ML estimates for materials that may not exist:

| Formula | Symmetry | Functional | Result |
|---|---|---|---|
| GaTl | I41/amd | ML-r²SCAN | density of states at the Fermi level 0.41 per eV per atom |
| Ca3Ag3In8 | Immm | ML-r²SCAN | absorptive part of the interband relative permittivity at 0.5 eV 44 |